Estimated by a model fitted to DFT

formula, theory, remark, result
YPt₂ (111)/yttrium scandate (110), estimated r2SCAN+rVV10, this method failed a lab check: work of separation, work of interfacial separation 2.25 J/m^2
molybdenum monoboride (001)/platinum digermanide (101), estimated r2SCAN+rVV10, -, work of interfacial separation 2.76 J/m^2
niobium monoxide (100)/TbHg (100), estimated r2SCAN+rVV10, -, work of interfacial separation 2.85 J/m^2
platinum (111)/zirconium silicon sulfide (001), estimated r2SCAN+rVV10, -, work of interfacial separation 2 J/m^2
calcium (001) coating on strontium orthotitanate (001) (K2NiF4 type), estimated r2SCAN+rVV10, this method failed a lab check: a work of adhesion's change between two substrates, work of separation (WoS) 0.76 J/m^2
Zr₃Al₃C₅ (0001)/potassium hexachloroplatinate (111), estimated r2SCAN+rVV10, this method failed a lab check: work of separation, work of interfacial separation 1.71 J/m^2
barium stannate (100)/calcium fluoride (110), estimated r2SCAN+rVV10, -, work of interfacial separation 0.99 J/m^2
zinc gallium telluride (100)/lanthanum phosphide (100), estimated r2SCAN+rVV10, -, work of interfacial separation 0.56 J/m^2
yttrium fluoride (010)/aluminum antimonide (110), estimated r2SCAN+rVV10, -, work of interfacial separation 0.5 J/m^2
NbIr (100)/magnesium antimonate (001), estimated r2SCAN+rVV10, this method failed a lab check: work of separation, work of interfacial separation 4.94 J/m^2
strontium disulfide (112)/zinc telluride (100), estimated r2SCAN+rVV10, -, work of interfacial separation 0.63 J/m^2
Y₃Ge₅ (011)/Pd₃Te₂ (010), estimated r2SCAN+rVV10, -, work of interfacial separation 2.01 J/m^2
vanadium diboride (101̄2)/aluminum (100), estimated r2SCAN+rVV10, -, work of interfacial separation 3.21 J/m^2
α-W (110)/tin dioxide (100), estimated r2SCAN+rVV10, this method failed a lab check: work of separation, work of interfacial separation 3.33 J/m^2
I4/mcm V5Si3(100) on Pm-3m BaMoO3(100), estimated r2SCAN+rVV10, -, work of interfacial separation 3.66 J/m^2
FeNi₃ (100)/magnesium germanium phosphide (001), estimated r2SCAN+rVV10, this method failed a lab check: work of separation, work of interfacial separation 3.3 J/m^2
Pd₂₀Te₇ (011̄2)/titanium disilicide (111) [Fddd], estimated r2SCAN+rVV10, -, work of interfacial separation 2.81 J/m^2
P6/mmm SrAg5(0001) on Pm-3m Ti3AlC(111), estimated r2SCAN+rVV10, -, work of interfacial separation 2.71 J/m^2
BaNb₄O₆ (100)/SrNb₄O₆ (001), estimated r2SCAN+rVV10, -, work of interfacial separation 3.09 J/m^2
ruthenium aluminide (111)/PdHg (110), estimated r2SCAN+rVV10, -, work of interfacial separation 2.85 J/m^2